Surrogate-model predictions

When a nearest-neighbor pair of Se substituting for C and S replacing a C atom in 3C-SiC is calculated with ML-HSE06, the binding energy of the complex formed via S_C(+2) + Se_C(+2) + 2 e⁻ → S_C–Se_C(+2) is -0.92 eV.

We ran ML-predicted HSE06 on a single Fe interstitial with S on the Se sublattice as its nearest neighbour in 2H-WSe2 and found that its energy released by the reaction S_Se(0) + Fe_i(0) → S_Se–Fe_i(0) is 0.05 eV.

When Al at a site normally held by Hf adjacent to an interstitial N atom in monoclinic HfO2 (P21/c) is calculated with surrogate HSE06, the binding energy of the pair in charge state +2 is 2.76 eV.

We ran ML-estimated HSE06 on Be on Ga's site next to F on As's site in zinc-blende GaAs and found that its binding energy for E_F pinned at the valence band's top is 1 eV.

We ran estimated HSE06 on a single In atom replacing Si directly beside a vacancy on the Si sublattice in beta-Si3N4 (P63/m) and found that its binding energy with the Fermi level at mid-gap is -0.4 eV.

We ran ML-predicted HSE06 on As on Ga's site next to Ta on In's site in crystalline InGaZnO4, with Ga and Zn ordered in rows and found that its binding energy (Fermi level at the valence band's top) is -0.93 eV.

When Cu on B's site next to Ga on B's site in c-BN is calculated with ML-HSE06, the binding energy of the -2 complex is -0.12 eV.

We ran ML-estimated HSE06 on a complex of the Y-on-Si substitution and the K_i defect at nearest-neighbour separation in α-quartz SiO2 and found that its binding energy (Fermi level at mid-gap) is 1.43 eV.

When Ca substituting for Mo next to O in place of one S atom in 2H-MoS2 (P63/mmc) is calculated with ML-estimated HSE06, the binding energy with pair and constituents neutral is 1.05 eV.

We ran ML-HSE06 on Lu substituting for Al as a nearest neighbour of a single Ca atom replacing Al in α-Al2O3 (R-3c) and found that its pair binding energy at total charge -1 is 0.08 eV.

When the Al_Ga-Nb_Ga complex in zinc-blende GaP (F-43m) is calculated with ML-HSE06, the binding energy of the 0 complex is 0.05 eV.

We ran estimated HSE06 on Nb on La's site next to a vacancy of La in hexagonal La2O3 (P-3m1) and found that its binding energy for all-neutral constituents is 5.43 eV.

When the Se_Si-Mn_i pair in diamond cubic Si (Fd-3m) is calculated with ML-HSE06, the binding energy associated with Se_Si(+1) + Mn_i(+1) → Se_Si–Mn_i(+2) is 0.42 eV.

When an In vacancy beside C at an O site in bixbyite In2O3 is calculated with ML-predicted HSE06, the binding energy (positive if they attract) (between neutral defects) is 6.47 eV.

We ran estimated HSE06 on a complex of a single Ta atom replacing Cd and the Be_i defect at nearest-neighbour separation in zinc-blende CdTe and found that its complex binding energy with E_F at the conduction band's bottom is 0.23 eV.

When the F_O-W_Hf pair in hafnon (HfSiO4) is calculated with surrogate HSE06, the binding energy of the pair in charge state 0 is 0.8 eV.

We ran ML-estimated HSE06 on Sb on In's site next to a vacancy of P in zinc-blende InP (F-43m) and found that its complex binding energy, Sb_In(+1) + v_P(+1) → Sb_In–v_P(+2) is 0.63 eV.

When substitutional cobalt on the silicon sublattice next to a vacant silicon site in zinc-blende SiGe (an ordered alloy) is calculated with estimated HSE06, the binding energy with pair and constituents neutral is 0.5 eV.

When the nearest-neighbour pair of Li at an interstitial site and interstitial H in germanium is calculated with ML-HSE06, the complex binding energy for total charge 0 is 0.92 eV.

We ran ML-HSE06 on the 1NN complex of the La-on-Zr substitution with one Zn atom in place of a host Zr atom in Hf0.5Zr0.5O2 in hafnia's polar orthorhombic form, with Hf and Zr in alternate (001) planes and found that its charge-neutral pair binding energy is 1.14 eV.

We ran surrogate HSE06 on P on the O site next to a Zr atom occupying a Mg site in MgO (Fm-3m) and found that its pair binding energy at total charge +3 is -0.61 eV.

When the 1NN complex of one Na atom in an interstitial position with an interstitial F atom in zinc-blende BAs is calculated with ML-predicted HSE06, the binding energy of the complex formed via F_i(-1) + Na_i(+1) → F_i–Na_i(0) is 0.9 eV.

When the nearest-neighbour pair of F at a site normally held by O and the Br-on-O substitution in β-Ga2O3 (C2/m) is calculated with surrogate HSE06, the binding energy (positive if they attract) (Br_O(+1) + F_O(+1) → Br_O–F_O(+2)) is -0.25 eV.

When interstitial Cu next to interstitial N in diamond is calculated with ML-HSE06, the binding energy evaluated at mid-gap is 2.84 eV.

We ran surrogate HSE06 on C on O's site next to Si on Ti's site in tetragonal SrTiO3 (I4/mcm) and found that its complex binding energy with E_F at the host's own trapped hole's level is 0.95 eV.

When Ca substituting for Ti paired with a S_O substitution in anatase TiO2 is calculated with ML-estimated HSE06, the reaction energy gain for Ca_Ti(-2) + S_O(0) → Ca_Ti–S_O(-2) is 0.02 eV.

We ran ML-HSE06 on Fe on the Zr sublattice with a vacancy on the Zr sublattice as its nearest neighbour in monoclinic ZrO2 and found that its binding energy (positive if they attract) (between neutral defects) is 0.51 eV.

We ran ML-estimated HSE06 on substitutional Sn on the Sc site paired with the P_Sc substitutional defect at nearest-neighbour distance in cubic Sc2O3 (Ia-3) and found that its binding energy (positive if they attract) (P_Sc(0) + Sn_Sc(+1) → P_Sc–Sn_Sc(+1)) is 0.41 eV.

We ran ML-predicted HSE06 on Fe on Ga's site next to Ta on Ga's site in wurtzite GaN (P63mc) and found that its binding energy (positive if they attract) (between neutral defects) is 1.15 eV.

When an As_Si substitution next to Mg replacing a Si atom in sinoite (Si2N2O) is calculated with surrogate HSE06, the equilibrium binding energy at mid-gap is 1.84 eV.

We ran ML-HSE06 on substitutional N on the As site next to O on the As sublattice in zinc-blende AlAs and found that its pair binding energy for a Fermi level at the conduction band's bottom is 0.36 eV.

We ran estimated HSE06 on the As-on-Ge substitution directly beside the Y-on-Ge substitution in rutile GeO2 (P42/mnm) and found that its binding energy (Fermi level at mid-gap) is 0.64 eV.